Learned estimates of DFT results for materials that may not exist (not first-principles results)

1. Bi15 F32 In1 O8 (space group P1): ML-G0W0 with spin-orbit coupling predicted band-gap energy 5.77 eV
2. β-AlGa0.5In0.5O3/β-Al1.25In0.5Ga0.25O3 grown on β-Al1.25In0.25Ga0.5O3(001): an ML model of a dielectric-dependent hybrid with spin–orbit coupling (remark: this method failed a lab check) barrier height for holes going from β-AlIn0.5Ga0.5O3 to β-Al1.25In0.5Ga0.25O3 0.13 eV
3. amorphous SiO2–HfO2 dielectric stack incorporating a layer of Dy–In–O with cation fractions of 75% Dy and 25% In: ML-r²SCAN (remark: a learned potential made the glass; this method failed a lab check; the HfO2 is largely crystalline) ΔV_T -0.316 V
4. Y2CoIrGa (space group Imm2), (011) surface: ML-r²SCAN WF 3.19 eV
5. Sr2Mg3Al8Ga2Ag3 (space group P-3m1): ML-r²SCAN B_0 63 GPa
6. Bi1 Ga1 O3 (space group R-3), oxygen self-interstitial: ML-r2SCAN with HSE06 band edges (remark: further charges may be stable) (1+/0) thermodynamic transition level above the valence band edge 0.77 eV
7. Br6 In4 K4 Se1 Te1 (space group R3): ML-r2SCAN+rVV10 formation energy from the elements -1.26 eV per atom
8. Ba1 Fe1 Mo2 O8(20-1) surface (space group C2/m): ML-r2SCAN+U E_surf 0.40 J/m²
9. glassy 62.8MgO·32.5SiO2·4.7Y2O3: ML-r²SCAN (remark: a learned potential made the glass) energy of formation -3.01 eV per atom
10. Ga2 Si1 Ta2 Zr3 (space group Cmcm): ML-r²SCAN shear modulus G 93 GPa
11. LiZn(SO4)Cl (space group Pnma), (101) surface, from the bulk band edges: ML-r²SCAN IP 7.97 eV
12. As(01-12) contact to 1L-PdSe2: ML-r2SCAN+rVV10 with HSE06 band edges (remark: this method failed a lab check) n-type Schottky barrier 0.88 eV
13. Ba1 Co1 O6 Sr1 W1 (space group R3m): ML-r2SCAN+U, with HSE06's ε∞ ε_s 25.7
14. Ca1 Co1 Fe1 Sn2 (space group I-4m2): ML-r²SCAN ħω_p (r²SCAN) 2.13 eV
15. Bi24 Nb2 O41 (space group P222): ML-r²SCAN electronic dielectric permittivity ε_el (r2SCAN meta-GGA) 5.80
16. Ag1 F6 Hg1 Tl2 (space group I4/mmm): ML-r²SCAN conduction-band effective mass 4.1 mₑ